| Formula | Symmetry | System | Method | Remark | Result |
|---|---|---|---|---|---|
| Zr | P6₃/mmc | N at infinite dilution | ML-r2SCAN | - | heat of solution from its element -1.57 eV |
| ScRuB | Pmma | point defect V_Ru⁰, Ru-rich conditions | ML-r2SCAN | - | formation energy 2.58 eV |
| Ca₂Ta₂O₇ | C2/m | point defect W_Ta | ML-r2SCAN with HSE06 band edges | further charges may be stable | transition level above valence band (+1/0) 4.14 eV |
| Y₄HfBi₄ | R3̄m | (101̄4) surface | ML-r2SCAN+rVV10 | - | surface energy 0.87 J/m2 |
| Li2MnSnTe4 | Fddd | (010) surface | ML-r2SCAN+rVV10 | - | surface energy 0.34 J/m2 |
| interface of AgNbO₃ with PbTiO₃, (001) orientation, at the in-plane lattice constant of KTa₀.₂₅Nb₀.₇₅O₃ | - | - | an ML model of a dielectric-dependent hybrid + SOC | this method failed a lab check | electron barrier from the first layer into the second 0.47 eV |
| Ba₂Y₂O₅ | Ima2 | (110) surface | ML-r2SCAN | - | surface energy 1.00 J/m2 |
| Au3Zn on AlN(000-1) | - | - | ML-r2SCAN with HSE06 band edges | this method failed a lab check | electron barrier 3.50 eV |